| formula | symmetry | method | onset of direct absorption at 10 per μm [eV] |
|---|---|---|---|
| MgIn₂SnP₄ | I-42m | ML-r2SCAN+rVV10 shifted to the HSE06 gap | 2.8 |